Machine-learning estimates for real and hypothetical materials (not first-principles results):

[ML-DFT-r2SCAN] NbPd3 on InAs(110): energy per unit interface area = 0.51 J m-2
[ML-DFT-r2SCAN] Ag3Sn/InGaP2(001) interface: energy per unit interface area = 0.60 J m-2
[ML-DFT-r2SCAN] Y2C/ZnO(0001) interface: energy per unit interface area = -6.81 J m-2
[ML-DFT-r2SCAN] Ag3Sn/diamond(110) interface: energy per unit interface area = 4.49 J m-2
[ML-DFT-r2SCAN] Y5Si3/InGaAs2(110) interface: energy per unit interface area = -1.12 J m-2
[ML-DFT-r2SCAN] Zr2Pd/InAs(110) interface: energy per unit interface area = -0.38 J m-2
[ML-DFT-r2SCAN] MgIr2/c-BN(001) interface: energy per unit interface area = 3.90 J m-2
[ML-DFT-r2SCAN] YC2/AlGaN2(0001) interface: energy per unit interface area = 0.70 J m-2
[ML-DFT-r2SCAN] Ni3Ge/ZnO(10-10) interface: energy per unit interface area = 1.54 J m-2
[ML-DFT-r2SCAN] Ag/AlN(10-10) interface: energy per unit interface area = 2.34 J m-2
[ML-DFT-r2SCAN] Co2Si/ZnO(000-1) interface: energy per unit interface area = 1.15 J m-2
[ML-DFT-r2SCAN] HfNi2Ga on AlGaAs2(001): energy per unit interface area = 0.70 J m-2
[ML-DFT-r2SCAN] Zr2Rh/ZnS(110) interface: energy per unit interface area = -0.47 J m-2
[ML-DFT-r2SCAN] TiFe2/Si(001) interface: energy per unit interface area = 1.82 J m-2
[ML-DFT-r2SCAN] Zr3In/ZnS(001) interface: energy per unit interface area = -0.67 J m-2
[ML-DFT-r2SCAN] Lu3Si5/GaP(001) interface: energy per unit interface area = 0.04 J m-2
[ML-DFT-r2SCAN] YGa6/Si(111) interface, with interfacial Cl: energy per unit interface area = -0.07 J m-2
[ML-DFT-r2SCAN] HfRh/O-terminated diamond(110) interface: energy per unit interface area = -3.86 J m-2
[ML-DFT-r2SCAN] PtSn2/ZnO(10-10) interface: energy per unit interface area = 1.01 J m-2
[ML-DFT-r2SCAN] HfCo2/4H-SiC(000-1) interface: energy per unit interface area = 1.40 J m-2
[ML-DFT-r2SCAN] TiC/H-terminated diamond(001) interface: energy per unit interface area = 2.08 J m-2
[ML-DFT-r2SCAN] YRh/H-terminated diamond(110) interface: energy per unit interface area = 0.32 J m-2
[ML-DFT-r2SCAN] Nb2Se/AlGaN2(10-10) interface: energy per unit interface area = 1.12 J m-2
[ML-DFT-r2SCAN] NbO on F-terminated diamond(001): energy per unit interface area = -4.06 J m-2
[ML-DFT-r2SCAN] YAs/AlGaN2(10-10) interface: energy per unit interface area = 1.55 J m-2
[ML-DFT-r2SCAN] PdSi on AlGaN2(0001): energy per unit interface area = 1.12 J m-2
[ML-DFT-r2SCAN] VNi2/α-Ga2O3(0001) interface: energy per unit interface area = 0.74 J m-2
[ML-DFT-r2SCAN] Ti2In5/AlN(000-1) interface: energy per unit interface area = 1.79 J m-2
[ML-DFT-r2SCAN] LaTe on diamond(001): energy per unit interface area = 4.16 J m-2
[ML-DFT-r2SCAN] Pd on diamond(110): energy per unit interface area = 3.78 J m-2
[ML-DFT-r2SCAN] ZrIr3/Si(110) interface, with interfacial Sb: energy per unit interface area = -0.15 J m-2
[ML-DFT-r2SCAN] Pd2B/InAs(001) interface: energy per unit interface area = 0.54 J m-2